Estimated by a model fitted to DFT

- I4/mcm Ta5Si3(110) on R-3m MgAl2Se4(0001): estimated r2SCAN+rVV10 (remark: this method failed a lab check: work of separation) work of separation 0.76 J/m^2
- orthorhombic Cu3Al(100)/tetragonal GeO2(101) stack: estimated r2SCAN+rVV10 (remark: this method failed a lab check: work of separation) work of separation 1.92 J/m^2